# Machine-learning estimates for real and hypothetical materials

ML-r²SCAN+U run on tetragonal Mn2TeO4 (P4/mcc, no. 124) finished: elastic stiffness constant C12 = 69 GPa
ML-r2SCAN run on tetragonal Mn3CaPt4 (I4/mmm, no. 139) finished: elastic stiffness constant C12 = 109 GPa
ML-r²SCAN+U run on hexagonal SrCuO2 (P6/mmm, no. 191) finished: elastic stiffness constant C12 = 66 GPa
ML-r2SCAN run on trigonal Y8NiIrPt6 (P3m1, no. 156) finished: elastic stiffness constant C12 = 89 GPa
ML-r2SCAN run on orthorhombic CaNiZn3 (Cmcm, no. 63) finished: elastic stiffness constant C12 = 55 GPa
ML-r2SCAN run on Ca2RhZr3Ge4 (P-4m2) finished: elastic stiffness constant C12 = 75 GPa
ML-r²SCAN+rVV10 run on monoclinic Ba2CaAg3Sn2Bi9Se4 (C2/m, no. 12) finished: elastic stiffness constant C12 = 27 GPa
ML-r2SCAN run on monoclinic Ca2CrO2 (C2/m, no. 12) finished: elastic stiffness constant C12 = 47 GPa